Estimates from a network trained on simulations for real and hypothetical materials (not calculations).

ML-r²SCAN+rVV10 shifted to the HSE06 gap predicts that orthorhombic Nb3SeCl3Br4 [Pbam] has a direct absorption coefficient at 589 nm of 6 per μm.

ML-r²SCAN predicts that tetragonal ScCuIn2 [I4/mmm] has a stiffness matrix element C12 of 50 GPa.

ML-r²SCAN predicts that rhombohedral BaSn4(PO4)6 [R-3] has a maximum phonon gap width Δω_max of 307 cm^-1.

ML-r²SCAN predicts that hexagonal Ni5Al [P-6m2] has a root-mean-square Fermi velocity of 2.9 ×10⁵ m/s.